Estimated by a model fitted to DFT

surrogate HSE06 predicts that a Li interstitial beside a Se atom occupying a N site in wurtzite GaN has a fixed-charge binding energy for Se_N(+1) + Li_i(+1) → Se_N–Li_i(+2) of -0.35 eV.
estimated HSE06 gives a C vacancy paired with interstitial Co in 3C-SiC (F-43m) an energy lowering upon pairing, v_C(+2) + Co_i(+1) → v_C–Co_i(+3) of -0.09 eV.
estimated HSE06 predicts that a complex of an interstitial Cu atom and the H interstitial at nearest-neighbour separation in monoclinic HfO2 (remark: shallow levels aren't counted) has a +2/0 level, VBM-referenced of 3.64 eV.
ML-estimated HSE06 gives Lu occupying one Al site immediately neighbouring the Be_Al substitutional defect in alpha-Al2O3 (R-3c) a binding energy of the 0 complex of 0.45 eV.